Output of a DFT surrogate for known or invented materials

- triclinic La6OsI10 in P-1, (010) surface: ML-r²SCAN+rVV10 surface formation energy 0.19 J m-2
- CrInO$_2$ in No. 166, (11$\bar{2}$0) surface: ML-r²SCAN surface formation energy 1.08 J m-2
- Rh5In4Ga in P4/mmm, (110) surface: ML-r²SCAN surface formation energy 1.28 J m-2
- Hf$_3$Co$_2$Au$_3$ in No. 189, (0001) surface: ML-r²SCAN surface formation energy 1.74 J m-2